Estimated by a model fitted to DFT

Task: estimate the ML-estimated r2SCAN+rVV10 result for Fd-3m C(111) on Pnma LaAsTe(001).
Answer: ideal work of separation (W_sep) 2.01 J/m2

Task: estimate the ML-estimated r2SCAN+rVV10 result for tetragonal FePd(101)/face-centered cubic Pt(111).
Answer: ideal work of separation (W_sep) 4.2 J/m2

Task: estimate the ML-estimated r2SCAN+rVV10 result for Fm-3m Be2C(111) on P-3c1 Mg4Nb2O9(0001).
Answer: ideal work of separation (W_sep) 1.61 J/m2

Task: estimate the ML-estimated r2SCAN+rVV10 result for hexagonal VB2(10-12)/defect chalcopyrite ZnAl2Te4(100) (remark: this method failed a lab check: work of separation).
Answer: ideal work of separation (W_sep) 1.44 J/m2

Q: What does ML-estimated r2SCAN+rVV10 give for orthorhombic MoP2(010)/orthorhombic NdBO3(101) (remark: this method failed a lab check: work of separation)?
A: The ideal work of separation (W_sep) is 0.6 J/m2.

Task: estimate the ML-estimated r2SCAN+rVV10 result for the TiN(001)/BeAl2O4(100) interface (remark: this method failed a lab check: a work of adhesion's change between two substrates).
Answer: separation work 1.13 J/m2

Task: estimate the ML-estimated r2SCAN+rVV10 result for orthorhombic Pd2B(101)/tetragonal Pd4S(100).
Answer: ideal work of separation (W_sep) 3.8 J/m2

Task: estimate the ML-estimated r2SCAN+rVV10 result for tetragonal Ir3Si(001)/hexagonal TiB2(0001).
Answer: ideal work of separation (W_sep) 7.2 J/m2